Properties predicted by machine learning for possibly hypothetical materials (not calculations)

With ML-r²SCAN, we obtain for titanium vanadium tin oxide (Ti21V4Sn4O3) [C2/m, monoclinic] a shear elastic modulus of 66 GPa.
Calculations on monoclinic HfO2(10-1) covered by CsCuO(100) with ML-r2SCAN+rVV10 (remark: this method failed a lab check) yield an ideal work of separation of 1.09 J m⁻².
With ML-r2SCAN with HSE06 band edges, we obtain for hydrogen in an interstitial position (H_i) in lithium tungsten oxide (Li4WO5) [P-1, triclinic] (under the most favorable growth conditions for the defect) (remark: further charges may be stable) a formation energy for E_F in the middle of the band gap of 0.22 eV.
With ML-r2SCAN+rVV10 with HSE06 band edges, we obtain for a film of hexagonal ZnS(0001)A [4H polytype] on Bi4O7(010) a valence band offset of ZnS with respect to Bi4O7 of -0.33 eV.